# Predictions of a model fitted to DFT for materials that may not exist (not calculations)

With ML-r2SCAN meta-GGA, we obtain for the TaB/4H-SiC(000-1) interface an interfacial energy of 3.03 J/m2.
With ML-r2SCAN meta-GGA, we obtain for HfOs deposited on a-SiO2 (remark: a learned potential made the glass; this method failed a lab check) an EWF of 3.77 eV.
With ML-HSE06 hybrid DFT, we obtain for ScV6SbO18 (space group P21/c) a predicted band-gap energy of 2.79 eV.
Calculations on La2TiO5 (space group C2/m) with ML-r2SCAN meta-GGA (remark: without LO-TO splitting) yield a maximum zone-center phonon frequency (no LO-TO splitting) of 805 1/cm.
With an ML model of a learned potential, we obtain for amorphous Al52Si31La17 oxide a mass density of 3.38 g/cm3.
With ML-r2SCAN meta-GGA, we obtain for CaCu3Si2 (11-3) (space group C2/m) an E_vac − EF of 4.02 eV.
With ML-r²SCAN+rVV10, we obtain for ordered Hg0.6Cd0.4Te (space group P3m1) an E_f of -0.29 eV per atom.
With an ML model of the study of adsorption in HSE06 (starting from r²SCAN's structures), we obtain for PuO (20-21) (space group P-62m) an OH adsorption energy (HSE06) of -1.84 eV.
With ML-r²SCAN with HSE06 band edges, we obtain for interstitial O in LiNb3O8 (space group C2/c) (in the growth that favours it most) (remark: further charges may be stable) a defect formation energy E^f for a mid-gap Fermi level of 2.50 eV.
With ML-HSE06 hybrid DFT, we obtain for an O-on-W antisite (O_W) in ordered W0.875Mo0.125O2 (space group P21) (remark: further charges may be stable) a transition level ε(0/-1) measured from the VBM of 0.87 eV.
Calculations on Mn2SiS4 (space group Pnma) (temperature: 300) with ML-r²SCAN+rVV10 yield a κL (avg., isotopically pure, 300 K, r2SCAN-BTE) of 2.70 W/(m·K).
With ML-r2SCAN meta-GGA, we obtain for Mg2TaMn2O8 (space group P-1) a conduction-band effective mass of 2.8 m₀.
With ML-HSE06 hybrid DFT, we obtain for Si on H's site in C8H5BrN2S (space group P-1) (remark: further charges may be stable) a transition level ε(0/-1) measured from the VBM of 2.12 eV.
With ML-HSE06 hybrid DFT, we obtain for Al7GaAg40O32 (space group Pca21) a predicted band-gap energy of 1.40 eV.
Calculations on the ML BiOBr/Ru(10-11) interface with ML-r²SCAN+rVV10 yield an unrelaxed work of separation W_sep of 0.65 J/m2.
Calculations on Ca3Co3As2P4O21 (space group P1) with ML-r²SCAN+U yield a predicted band-gap energy of 3.19 eV.